Surrogate-model predictions

Calculations on the B_Al-K_i pair in α-Al2O3 (space group R-3c) with ML-HSE06 (remark: shallow levels aren't counted) yield a CBM-referenced depth of ε(-1/-3) of 0.1 eV.
Calculations on P at a site normally held by O in the first coordination shell of the C-on-N substitution in orthorhombic Si2N2O with ML-estimated HSE06 yield a binding energy for E_F pinned at the conduction band's bottom of -0.57 eV.
With estimated HSE06, we obtain for Lu on Hf's site next to a vacancy of Hf in m-HfO2 a binding energy (positive if they attract) (Fermi level at mid-gap) of -0.67 eV.
With ML-predicted HSE06, we obtain for K substituting for Mg paired with interstitial F in rock-salt MgO a defect-pair binding energy for K_Mg(-1) + F_i(-1) → K_Mg–F_i(-2) of 0.23 eV.
Calculations on Ru_i [+4] in ZnTe (zinc-blende) with estimated r2SCAN yield a kinetic barrier to long-range diffusion of 1.42 eV.
With ML-HSE06, we obtain for migration of interstitial Cu in HfZrO4 (space group Pc) (ordered ferroelectric, charge +1) a kinetic barrier to long-range diffusion of 1.2 eV.
With ML-estimated r2SCAN, we obtain for vacancy-mediated Ti_Si (V_Si partner) in fluorite-type CoSi2 a migration barrier of 1.99 eV.
Calculations on a complex of a single C atom replacing O and C occupying one Zr site at nearest-neighbour separation in monoclinic ZrO2 with surrogate HSE06 yield a stabilization energy of the pair in C_O(+2) + C_Zr(0) → C_O–C_Zr(+2) of 4.53 eV.